Estimated by a model fitted to DFT

Formula & Method & Remark & Work of separation [J/m²] \\
\hline
I$\bar{4}$2m V$_3$S(110)/Pm$\bar{3}$m MgPd(100) stack & estimated r2SCAN+rVV10 & - & 3.3 \\
Fd$\bar{3}$m LuRh$_2$(110)/P6$_3$/mmc Ti$_2$AlN(0001) stack & estimated r2SCAN+rVV10 & - & 4.9 \\
Fd$\bar{3}$m germanium(100)/Pnma calcium zirconate (010) stack & estimated r2SCAN+rVV10 & - & 1.2 \\
Fm-3m LaBi(100) on Fd-3m Si(111) & estimated r2SCAN+rVV10 & this method failed a lab check: work of separation & 1.7 \\